a-TaSiBP (atomic ratio Ta:Si:B:P = 51:24:21:4) was studied in ML-DFT (r2SCAN) (remark: a learned potential made the glass), where its energy of formation equals -0.31 eV per atom. a-GeSbSe (atomic ratio Ge:Sb:Se = 41:21:38) was studied in ML-r2SCAN+rVV10 (remark: a learned potential made the glass), where its energy of formation equals -0.04 eV per atom. a-Al–Ge–La–O (28.6 at.% Al, 6.6 at.% Ge, 3.5 at.% La and 61.3 at.% O) was studied in ML-r2SCAN+rVV10 (remark: a learned potential made the glass), where its energy of formation equals -3.00 eV per atom. amorphous In58Zn19W13Sb10 oxide was studied in ML-r2SCAN+rVV10 (remark: a learned potential made the glass), where its energy of formation equals -1.82 eV per atom. a-SbTeSe (atomic ratio Sb:Te:Se = 18:22:60) was studied in ML-r2SCAN+rVV10 (remark: a learned potential made the glass), where its energy of formation equals -0.02 eV per atom. a-Ta25.1Nb3.4O71.4 was studied in ML-r2SCAN+rVV10 (remark: a learned potential made the glass), where its energy of formation equals -3.01 eV per atom. amorphous Ge33As17Lu50 was studied in ML-r2SCAN+rVV10 (remark: a learned potential made the glass), where its energy of formation equals -0.87 eV per atom. a-PbPSeS (atomic ratio Pb:P:Se:S = 28:23:18:31) was studied in ML-r2SCAN+rVV10 (remark: a learned potential made the glass), where its energy of formation equals -0.30 eV per atom. Within ML-r2SCAN+rVV10, a-Si27.6Al4.4Ge2O65.9 (remark: a learned potential made the glass) is found to have an energy of formation of -2.90 eV per atom. a-Zn–In–W–O (18.9 at.% Zn, 13 at.% In, 7.5 at.% W and 60.7 at.% O) was studied in ML-r2SCAN+rVV10 (remark: a learned potential made the glass), where its energy of formation equals -1.83 eV per atom. amorphous Co63Si26Hf6Sn5 oxide was studied in ML-r2SCAN+rVV10 (remark: a learned potential made the glass), where its energy of formation equals -2.27 eV per atom. a-AsTeSe (atomic ratio As:Te:Se = 45:36:19) was studied in ML-r2SCAN+rVV10 (remark: a learned potential made the glass), where its energy of formation equals 0.07 eV per atom.